Values estimated by a neural network for known or invented materials.

[ML-r²SCAN] InAs(110)/Gd3Si5 interface: interface energy = -0.1 J/m²
[ML-r²SCAN] InAlAs2(110)/Pt2Ga3 interface: interface energy = 0.7 J/m²
[ML-r²SCAN] 3C-SiC(100)/La2Ni3 interface: interface energy = 1.0 J/m²
[ML-r²SCAN] TiNi2Ga on Si(001), with segregated Zn: interface energy = 0.5 J/m²
[ML-r²SCAN] In2AsP(001)/CuSe2 interface: interface energy = 0.1 J/m²
[ML-r²SCAN] CdTe(001)/NiGa interface: interface energy = 0.9 J/m²
[ML-r²SCAN] CaAl2 on InAs(110): interface energy = -0.3 J/m²
[ML-r²SCAN] Si(100)/Hf5Si3 interface, with Y segregated at the interface: interface energy = 0.6 J/m²
[ML-r²SCAN] Cd2SeTe(001)/ScGa3 interface: interface energy = -0.1 J/m²
[ML-r²SCAN] ZnS(001)/TaPd3 interface: interface energy = 1.1 J/m²
[ML-r²SCAN] Co on InGaAs2(110): interface energy = 1.8 J/m²
[ML-r²SCAN] Ge(111)/Ti2AlN interface: interface energy = -0.6 J/m²